Crystal, Symmetry, System, Theory, Defect formation energy E_form of a closely spaced antisite pair [eV]
Ca2NiSi2O7, P-421m, "Si and Ni on each other's sites, charge: 0", ML-r2SCAN, 1.86
MnO5SiY, "C2/c, #15", "Y–Mn antisite pair, charge: 0", ML-r2SCAN, 2.37
Mg3Zr5Ir, Pmmm, "pair of Mg_Zr and Zr_Mg antisite defects, charge: 0", ML-r2SCAN, 0.33
TiSn15S32, R-3m, "pair of Sn_Ti and Ti_Sn antisite defects, charge: 0", ML-r2SCAN, 0.15